Rough figures, taken from calculations and perturbed at random

m-HfO2, defect pair of Mg at the Hf position and Sn at the Hf position by approximate HSE06 hybrid DFT -> (2-/0) CTL above the VBM 1.42 eV